{"compound": "junction between KNbO₃ and Ba₀.₅Pb₀.₅Zr₀.₇₅Ti₀.₂₅O₃, pseudomorphic on LaScO₃(001)", "method": "an ML model of a dielectric-dependent hybrid + spin-orbit coupling", "remark": "this method failed a lab check", "valence band lineup (KNbO₃ measured from Ba₀.₅Pb₀.₅Zr₀.₇₅Ti₀.₂₅O₃) [eV]": -0.43}
{"compound": "Ba2Y6Sc6Se7", "space_group": "Cm", "system": "Se migration by the vacancy mechanism, path: the easiest", "method": "ML-r2SCAN on a learned potential's paths", "diffusion energy barrier [eV]": 2.11}